Estimated by a model fitted to DFT

Crystal & Method & Remark & Result \\
\hline
cubic Mo$_{3}$Ga(110)/tetragonal SrWO$_{4}$(112) interface & surrogate r2SCAN+rVV10 & this method failed a lab check: work of separation & ideal work of separation (W$_{sep}$) 1.5 J m-2 \\
tetragonal Ti$_{5}$Te$_{4}$(100)/orthorhombic GdAlO$_{3}$(100) interface & surrogate r2SCAN+rVV10 & this method failed a lab check: work of separation & ideal work of separation (W$_{sep}$) 0.9 J m-2 \\
monoclinic Cu$_{2}$SiSe$_{3}$(010)/monoclinic HfSe$_{3}$(10$\bar{1}$) interface & surrogate r2SCAN+rVV10 & - & ideal work of separation (W$_{sep}$) 0.4 J m-2 \\
P21/c Pd7Se2(10-1) on C2221 Y3TaO7(010) & surrogate r2SCAN+rVV10 & this method failed a lab check: work of separation & ideal work of separation (W$_{sep}$) 1.1 J m-2 \\
TaN(11$\bar{2}$0) (P$\bar{6}$m2)/tetragonal PtS(110) interface & surrogate r2SCAN+rVV10 & this method failed a lab check: work of separation & ideal work of separation (W$_{sep}$) 2.7 J m-2 \\
cubic Si(100)/rhombohedral Ba$_{3}$As$_{2}$O$_{8}$(01$\bar{1}$2) interface & surrogate r2SCAN+rVV10 & - & ideal work of separation (W$_{sep}$) 1.1 J m-2 \\
orthorhombic ZrSi$_{2}$(021)/hexagonal Zr$_{5}$Al$_{3}$C(10$\bar{1}$0) interface & surrogate r2SCAN+rVV10 & - & ideal work of separation (W$_{sep}$) 3 J m-2 \\
tetragonal Cu$_{2}$ZnGeSe$_{4}$(001)/tetragonal CuBS$_{2}$(110) interface & surrogate r2SCAN+rVV10 & - & ideal work of separation (W$_{sep}$) 0.4 J m-2 \\
P-31m Ta2N(0001) on Fm-3m LaTe(100) & surrogate r2SCAN+rVV10 & - & ideal work of separation (W$_{sep}$) 2.2 J m-2 \\
cubic PaN(111)/monoclinic MoTe$_{2}$(001) interface & surrogate r2SCAN+rVV10 & - & ideal work of separation (W$_{sep}$) 2.3 J m-2 \\
orthorhombic YSi(010)/cubic FeNi$_{3}$(111) interface & surrogate r2SCAN+rVV10 & - & ideal work of separation (W$_{sep}$) 2.7 J m-2 \\
cubic Mo(111)/cubic NiAl(111) interface & surrogate r2SCAN+rVV10 & - & ideal work of separation (W$_{sep}$) 4 J m-2 \\
orthorhombic Pt$_{3}$Ge$_{2}$(100)/orthorhombic NiGe(101) interface & surrogate r2SCAN+rVV10 & - & ideal work of separation (W$_{sep}$) 3.5 J m-2 \\
cubic LuS(100)/cubic TiRe(111) interface & surrogate r2SCAN+rVV10 & - & ideal work of separation (W$_{sep}$) 2.9 J m-2 \\
orthorhombic Sr$_{2}$SnS$_{4}$(010)/cubic Gd$_{2}$Ti$_{2}$O$_{7}$(110) interface & surrogate r2SCAN+rVV10 & - & ideal work of separation (W$_{sep}$) 1 J m-2 \\
P63/mmc Tm(10-10) on Cmcm ZrSi2(010) & surrogate r2SCAN+rVV10 & - & ideal work of separation (W$_{sep}$) 3.6 J m-2 \\
Ca(001) on TaN(001) (rock salt structure) & surrogate r2SCAN+rVV10 & this method has passed no lab check, and failed one on pairs that react & separation work 1.5 J m-2 \\
Fe(110)/Zr-terminated SrZrO$_{3}$(101) (orthorhombic perovskite type) interface & surrogate r2SCAN+rVV10 & this method failed a lab check: a work of adhesion's change between two substrates & separation work 1.7 J m-2 \\
monoclinic HfSe$_{3}$(101)/trigonal Rb$_{2}$PtC$_{2}$(10$\bar{1}$0) interface & surrogate r2SCAN+rVV10 & - & ideal work of separation (W$_{sep}$) 0.4 J m-2 \\
tetragonal CoPt(100)/monoclinic Cu$_{2}$GeSe$_{3}$(010) interface & surrogate r2SCAN+rVV10 & this method failed a lab check: work of separation & ideal work of separation (W$_{sep}$) 2.2 J m-2 \\
rhombohedral MgTiO$_{3}$(01$\bar{1}$2)/orthorhombic FeP$_{2}$(010) interface & surrogate r2SCAN+rVV10 & - & ideal work of separation (W$_{sep}$) 1.3 J m-2 \\
Rh(001)/C(111) (diamond structure) interface & surrogate r2SCAN+rVV10 & this method failed its lab check & separation work 2.9 J m-2 \\
hexagonal Mg(10$\bar{1}$1)/orthorhombic V$_{3}$B$_{4}$(001) interface & surrogate r2SCAN+rVV10 & - & ideal work of separation (W$_{sep}$) 3.2 J m-2 \\
cubic DyH$_{2}$(111)/cubic PrMg$_{2}$(110) interface & surrogate r2SCAN+rVV10 & - & ideal work of separation (W$_{sep}$) 1.4 J m-2 \\